Estimates for ideal, clean interfaces

When Pm(0001) (P6₃/mmc) on a SrMg₂N₂(0001) (P3̄m1) substrate is calculated with ML-predicted r2SCAN+rVV10 (remark: this method failed a lab check: work of separation), the work per unit area to separate the interface into two free surfaces is 1.88 J/m².

We ran ML-predicted r2SCAN+rVV10 on RuO₂(101) (P4₂/mnm) on an InPS₄(100) (I4̄) substrate (remark: this method failed a lab check: work of separation) and found that its work per unit area to separate the interface into two free surfaces is 0.6 J/m².

When FeRh(100) (Pm3̄m) on a Cu₂ZnSnS₄(100) (I4̄) substrate is calculated with ML-predicted r2SCAN+rVV10 (remark: this method failed a lab check: work of separation), the work per unit area to separate the interface into two free surfaces is 2.51 J/m².

We ran ML-predicted r2SCAN+rVV10 on Dy(101̄0) (P6₃/mmc) on an YIr₂(111) (Fd3̄m) substrate and found that its work per unit area to separate the interface into two free surfaces is 3.64 J/m².

We ran ML-predicted r2SCAN+rVV10 on a Sn(100)/C-terminated Ti₃AlC(111) stack (remark: this method has passed no lab check, and failed one on pairs that react) and found that its reversible work per unit area to separate the interface into two free surfaces is 2.09 J/m².

We ran ML-predicted r2SCAN+rVV10 on Zr₅Te₆(101̄1) (P3̄m1) on a SrBi₂O₄(100) (C2/m) substrate (remark: this method failed a lab check: work of separation) and found that its work per unit area to separate the interface into two free surfaces is 0.42 J/m².

We ran ML-predicted r2SCAN+rVV10 on Co(101̄0) (P6₃/mmc) on a RuAl(110) (Pm3̄m) substrate and found that its work per unit area to separate the interface into two free surfaces is 4.2 J/m².

When Th₃P₄(110) (I4̄3d) on a RbO(001) (Immm) substrate is calculated with ML-predicted r2SCAN+rVV10, the work per unit area to separate the interface into two free surfaces is 0.31 J/m².

When SmRh(111) (Pm3̄m) on a Rb₂O(111) (Fm3̄m) substrate is calculated with ML-predicted r2SCAN+rVV10 (remark: this method failed a lab check: work of separation), the work per unit area to separate the interface into two free surfaces is 1.52 J/m².

We ran ML-predicted r2SCAN+rVV10 on LuMg(110) (Pm3̄m) on a Ti₅Al₂C₃(0001) (R3̄m) substrate and found that its work per unit area to separate the interface into two free surfaces is 2.94 J/m².

When Pnma SrZrO3(001) on Pm-3m UO3(110) is calculated with ML-predicted r2SCAN+rVV10, the work per unit area to separate the interface into two free surfaces is 2.34 J/m².

We ran ML-predicted r2SCAN+rVV10 on NiSi(011) (Pnma) on a Ba₂OTe(001) (P4/nmm) substrate (remark: this method failed a lab check: work of separation) and found that its work per unit area to separate the interface into two free surfaces is 0.92 J/m².

When RhTe(101̄0) (P6₃/mmc) on an Ag₂SO₄(011) (Fddd) substrate is calculated with ML-predicted r2SCAN+rVV10 (remark: this method failed a lab check: work of separation), the work per unit area to separate the interface into two free surfaces is 0.69 J/m².

We ran ML-predicted r2SCAN+rVV10 on Fm-3m LaH2(110) on R-3m Bi(0001) and found that its work per unit area to separate the interface into two free surfaces is 1.02 J/m².

We ran ML-predicted r2SCAN+rVV10 on P-3m1 CaMg2Sb2(0001) on P-4m2 InGaP2(001) [zincblende (100)] and found that its work per unit area to separate the interface into two free surfaces is 1.08 J/m².

When Pbcn W2C(010) on P63/mmc Ti(0001) is calculated with ML-predicted r2SCAN+rVV10, the work per unit area to separate the interface into two free surfaces is 5.64 J/m².

When a Ca(111)/GaPO₄(011̄2) stack is calculated with ML-predicted r2SCAN+rVV10 (remark: this method failed a lab check: a work of adhesion's change between two substrates), the reversible work per unit area to separate the interface into two free surfaces is 2.49 J/m².

When Fm-3m Ni(111) on P4/mmm FePt(001) is calculated with ML-predicted r2SCAN+rVV10, the work per unit area to separate the interface into two free surfaces is 4.59 J/m².

When a Ni(001)/NaTaO₃(001) stack is calculated with ML-predicted r2SCAN+rVV10 (remark: this method failed a lab check: a work of adhesion's change between two substrates), the reversible work per unit area to separate the interface into two free surfaces is 1.37 J/m².

We ran ML-predicted r2SCAN+rVV10 on Pm-3m FeCo(110) on P43212 Cu2S(101) (remark: this method failed a lab check: work of separation) and found that its work per unit area to separate the interface into two free surfaces is 2.45 J/m².

When LaRu₂(100) (Fd3̄m) on a Bi₂SiO₅(110) (Cmc2₁) substrate is calculated with ML-predicted r2SCAN+rVV10 (remark: this method failed a lab check: work of separation), the work per unit area to separate the interface into two free surfaces is 2.92 J/m².

When Pm-3m YPt3(100) on Pm-3m BaSnO3(110) is calculated with ML-predicted r2SCAN+rVV10 (remark: this method failed a lab check: work of separation), the work per unit area to separate the interface into two free surfaces is 1.99 J/m².

When Ca(111) (Fm3̄m) on a Zr₂Ni(110) (I4/mcm) substrate is calculated with ML-predicted r2SCAN+rVV10, the work per unit area to separate the interface into two free surfaces is 1.99 J/m².

When NbGa₃(101) (I4/mmm) on a Mo₂C(010) (Pbcn) substrate is calculated with ML-predicted r2SCAN+rVV10, the work per unit area to separate the interface into two free surfaces is 4.06 J/m².

We ran ML-predicted r2SCAN+rVV10 on Ra(100) (Im3̄m) on a ZnS(110) (F4̄3m) substrate (remark: this method failed a lab check: work of separation) and found that its work per unit area to separate the interface into two free surfaces is 0.7 J/m².

When Ni₂Ge(100) (Pnma) on a PdSi(011) (Pnma) substrate is calculated with ML-predicted r2SCAN+rVV10, the work per unit area to separate the interface into two free surfaces is 2.54 J/m².

We ran ML-predicted r2SCAN+rVV10 on NbAs(001) (I4₁md) on a Sb(011̄5) (R3̄m) substrate and found that its work per unit area to separate the interface into two free surfaces is 2.98 J/m².

We ran ML-predicted r2SCAN+rVV10 on Ca₂GeO₄(010) (Pnma) on a NaNO₃(101̄1) (R3̄c) substrate and found that its work per unit area to separate the interface into two free surfaces is 1.05 J/m².

We ran ML-predicted r2SCAN+rVV10 on W(110) on YSi(010) (CrB structure) (remark: this method has passed no lab check, and failed one on pairs that react) and found that its reversible work per unit area to separate the interface into two free surfaces is 2.66 J/m².

When Cmcm ZrTe5(010) on Pmmn RuB2(100) is calculated with ML-predicted r2SCAN+rVV10, the work per unit area to separate the interface into two free surfaces is 1.1 J/m².

We ran ML-predicted r2SCAN+rVV10 on MoTe₂(001) (P2₁/m) on an Y₂C(101̄4) (R3̄m) substrate and found that its work per unit area to separate the interface into two free surfaces is 1.41 J/m².

When La₂O₂Se(0001) (P3̄m1) on a Bi₂Se₃(0001) (R3̄m) substrate is calculated with ML-predicted r2SCAN+rVV10, the work per unit area to separate the interface into two free surfaces is 0.48 J/m².